# Neural-network predictions for materials that may not exist (not calculations)

formula, method, interfacial energy per unit area (γ_int) [J m-2]
TaS₂/CdZnTe₂(001) Schottky contact, ML-r2SCAN meta-GGA, 0.3
Au₃Zn/GaN(0001̄) Schottky contact, ML-r2SCAN meta-GGA, 1.0
Y₂In/CdS(0001̄) Schottky contact, ML-r2SCAN meta-GGA, -2.9
ScAu/AlN(0001) Schottky contact, ML-r2SCAN meta-GGA, 1.4
Yb₃Ge₅/BP(001) Schottky contact, ML-r2SCAN meta-GGA, 0.8
RuAl/GaSb(100) Schottky contact, ML-r2SCAN meta-GGA, 0.9
NiAs/6H-SiC(0001) Schottky contact, ML-r2SCAN meta-GGA, 1.5
ZrCr₂/InP(110) Schottky contact, ML-r2SCAN meta-GGA, -0.4